an ML model of an optimally tuned hybrid with spin-orbit coupling predicts that K₂CaP₂O₇ in P2₁/c has an estimated bandgap energy of 9.15 eV.
ML-HSE06 gives HoHf₃O₆ in R-3 (remark: 4f levels left out) an estimated bandgap energy of 0.79 eV.
ML-HSE06 gives Sb4TeS5 in Pmc21 an estimated bandgap energy of 1.35 eV.
ML-DD-r²SCANH with spin-orbit coupling predicts that Mg₂Al₃GaO₈ in P2₁ has an estimated bandgap energy of 7.98 eV.